{"compound": "orthorhombic Li3AlP2", "space_group": "#64", "system": "evaluated at temperature T = 300 K", "method": "ML-r2SCAN+rVV10", "κ_lat without phonon-isotope scattering [W m⁻¹ K⁻¹]": 4}
{"compound": "orthorhombic Ba3BiP", "space_group": "#62", "system": "P_Ba center", "method": "ML-HSE06", "remark": "further charges may be stable", "(0/1+) defect level above the top of the valence band [eV]": 0.6}
{"compound": "CaSnO3/PbZr0.5Ti0.5O3 on KNbO3(001)", "method": "an ML model of a dielectric-dependent hybrid + SOC", "remark": "this method failed a lab check", "conduction band offset ΔE_c (positive if lower in CaSnO3) [eV]": 0.0}
{"compound": "BiSiTe3", "space_group": "R-3", "system": "Pt on Te's site, in the growth that favours it most", "method": "ML-r2SCAN+rVV10 with HSE06 band edges", "remark": "further charges may be stable", "energy of defect formation with the Fermi level at the gap centre [eV]": 2.0}